Machine-learning estimates, not calculations

With ML-r2SCAN+rVV10, we obtain for Cmce CoGe2(110) on P4/mmm NbRu(110) a work of separation of 4.1 J/m².
Calculations on bcc W (111)/MgSe (100) with ML-r2SCAN+rVV10 (remark: this method failed a lab check: work of separation) yield a work of separation of 1.8 J/m².